GdZr3Ga3O12 (space group No. 4) by ML-DFT (r2SCAN) => m_h 6.6 mₑ
K3Na3Be6BiF21 (space group No. 15) by ML-DFT (r2SCAN) => m_h 23.1 mₑ
MgPoCl4 (space group No. 10) by ML-r2SCAN+U+rVV10 => m_h 1.77 mₑ
AgInGeO4 (space group No. 82) by ML-DFT (r2SCAN) => m_h 4.5 mₑ
Ac2MnBeO6 (space group No. 12) by ML-r2SCAN+U => m_h 1.93 mₑ
Nd5O7I (space group No. 148) by ML-r2SCAN+rVV10 => m_h 3.7 mₑ
ZnSb2 (space group No. 92) by ML-r2SCAN+rVV10 => m_h 0.47 mₑ
C28H32O4S2 (space group No. 2) by ML-r2SCAN+rVV10 => m_h 9.2 mₑ
Ga2(GeO3)3 (space group No. 176) by ML-DFT (r2SCAN) => m_h 4.5 mₑ
MnScF7 (space group P21) by ML-r2SCAN+U+rVV10 => m_h 16.9 mₑ
Bi11AsF36 (space group No. 5) by ML-DFT (r2SCAN) => m_h 11.6 mₑ
Li2InGaSe4 (space group No. 82) by ML-r2SCAN+rVV10 => m_h 0.87 mₑ